Estimated by a model fitted to DFT

Crystal; Symmetry; Case; Method; Remark; Result
h-boron nitride; -; (In_B + V_B) complex; ML-HSE06; -; binding energy of the complex (Fermi level at the valence band maximum, positive if bound) 4 eV
4H-silicon carbide; P63mc; complex of a Te-on-C substitution and a vanadium-on-Si substitution; ML-predicted HSE06; -; binding energy of the complex (Fermi level at the conduction band minimum, positive if bound) 1.11 eV
bixbyite scandium oxide; -; (C_O + F_O) complex; surrogate HSE06; -; binding energy of the complex (neutral defects, positive if bound) 2.46 eV
zincblende zinc sulfide; F-43m; (Mn_Zn + Sn_Zn) complex; ML-estimated HSE06; -; binding energy of the complex ((Mn_Zn–Sn_Zn)^{+} from Mn_Zn^{0} + Sn_Zn^{+}, positive if bound) 0.61 eV
β-gallium oxide; C2/m; (Br_O + V_Ga) complex; ML-predicted HSE06; -; binding energy of the complex ((Br_O–V_Ga)^{0} from Br_O^{+} + V_Ga^{-}, positive if bound) 2.63 eV
HfO2; Pca21; N migration by the interstitial mechanism, polar orthorhombic, charge -1; surrogate r2SCAN; -; migration barrier 0.87 eV
silicon; -; (S_Si + F_i) complex; surrogate HSE06; -; binding energy of the complex (Fermi level at the valence band maximum, positive if bound) 0.42 eV
rutile germanium dioxide; P42/mnm; (P_O + Zn_Ge) complex; estimated HSE06; shallow levels aren't counted; charge-state transition level (2-/3-) referenced to the VBM 3.31 eV
cubic BAs; F-43m; Mg on B's site next to Si on As's site; ML-HSE06; -; binding energy of the complex ((Mg_B–Si_As)^{0} from Mg_B^{-} + Si_As^{-} + 2 h⁺, positive if bound) 0.08 eV
cubic calcium fluoride; Fm-3m; interstitial Ga diffusion, fluorite-type, q=+1; ML-estimated HSE06; -; migration barrier 1.17 eV
tungstenite (tungsten disulfide); P63/mmc; (Ba_W + Ti_W) complex; ML-predicted HSE06; -; binding energy of the complex (Fermi level in the middle of the gap, positive if bound) 0.45 eV
α-SnO; P4/nmm; In on Sn's site next to interstitial Cr; surrogate HSE06; -; binding energy of the complex ((In_Sn–Cr_i)^{2+} from In_Sn^{-} + Cr_i^{3+}, positive if bound) 0.96 eV
C-type yttrium oxide; -; (N_O + P_Y) complex; ML-predicted HSE06; shallow levels aren't counted; charge-state transition level (+/-) referenced to the VBM 4.1 eV
α-alumina; R-3c; (Mg_Al + Sn_Al) complex; ML-predicted HSE06; -; binding energy of the complex (neutral defects, positive if bound) 5.82 eV
wurtzite ZnO; P63mc; S on O's site next to interstitial F; ML-HSE06; -; binding energy of the complex ((S_O–F_i)^{-} from S_O^{0} + F_i^{-}, positive if bound) 0.15 eV
cubic nickel disilicide; Fm-3m; interstitial H diffusion, fluorite-type; estimated r2SCAN; -; migration barrier 0.45 eV